formula  space group  functional  long-wavelength birefringence
hexagonal W₁₇PbSe₃₆  P6̄m2  ML-r2SCAN+rVV10 shifted to the HSE06 gap  0.62
monoclinic CrNa₂H₄F₁₀  P2₁/c  ML-r2SCAN+U shifted to the HSE06 gap  0.068
Mg3TiAl4Bi2O14  P-1  ML-r2SCAN shifted to the HSE06 gap  0.070
triclinic ZrInTbS₅  P1̄  ML-r2SCAN+rVV10 shifted to the HSE06 gap  0.144
triclinic Si₁₈H₁₇IV₂O₂  P1̄  ML-r2SCAN+rVV10 shifted to the HSE06 gap  0.179
orthorhombic HgBa₂F₆  Cmce  ML-r2SCAN shifted to the HSE06 gap  0.0132
KSb  P212121  ML-r2SCAN+rVV10 shifted to the HSE06 gap  0.49
trigonal TlInI₄  P3̄1c  ML-r2SCAN+rVV10 shifted to the HSE06 gap  0.047
C6F18Br3InO3S3  P-1  ML-r2SCAN+rVV10 shifted to the HSE06 gap  0.181
monoclinic Al₉Si₂O₁₉B  Cm  ML-r2SCAN shifted to the HSE06 gap  0.0138
trigonal SnAcI₄Br  P3̄m1  ML-r2SCAN+rVV10 shifted to the HSE06 gap  0.081
monoclinic Rb₂OHI  P2₁/m  ML-r2SCAN+rVV10 shifted to the HSE06 gap  0.0140
orthorhombic Ni₃Zn₄Li  Immm  ML-r2SCAN shifted to the HSE06 gap  0.146
C18H13Br  P-1  ML-r2SCAN+rVV10 shifted to the HSE06 gap  0.45
rhombohedral TmKS₂  R3̄m  ML-r2SCAN shifted to the HSE06 gap  0.096
trigonal SnTlRbH₆  P312  ML-r2SCAN+rVV10 shifted to the HSE06 gap  0.088
monoclinic Hf₂AcKO₆  C2/c  ML-r2SCAN shifted to the HSE06 gap  0.038
Tb3AuHfSe7  P63  ML-r2SCAN shifted to the HSE06 gap  0.063
tetragonal CuBa₂TeO₆  I4/m  ML-r2SCAN shifted to the HSE06 gap  0.085
rhombohedral V₂Na₁₆OP₈  R3̄  ML-r2SCAN shifted to the HSE06 gap  0.047
KBAs2SeF13  P3  ML-r2SCAN+rVV10 shifted to the HSE06 gap  0.047
monoclinic LiGeF₄  C2/m  ML-r2SCAN shifted to the HSE06 gap  0.044
triclinic Mo₂CuCa₂F₁₄  P1̄  ML-r2SCAN+U shifted to the HSE06 gap  0.077
triclinic Sn₇Ti₄Te₃O₁₉  P1  ML-r2SCAN+rVV10 shifted to the HSE06 gap  0.162
Rb4CdSb2  Pmma  ML-r2SCAN+rVV10 shifted to the HSE06 gap  0.57
triclinic C₂₀H₂₄B₂O₁₄Tl₂  P1̄  ML-r2SCAN+rVV10 shifted to the HSE06 gap  0.208
orthorhombic NiCdTl₃I₇  Pbam  ML-r2SCAN+rVV10 shifted to the HSE06 gap  0.052
rhombohedral MgTiInP₃O₁₂  R3c  ML-r2SCAN+U shifted to the HSE06 gap  0.0107
trigonal Nb₂YK₂CsO₈  P3̄m1  ML-r2SCAN shifted to the HSE06 gap  0.058
monoclinic In₃MgYS₇  C2  ML-r2SCAN shifted to the HSE06 gap  0.047
BaAlCr5Si4O17  P212121  ML-r2SCAN+U shifted to the HSE06 gap  0.046
orthorhombic Fe₂CGeS₅  Cmc2₁  ML-r2SCAN shifted to the HSE06 gap  0.41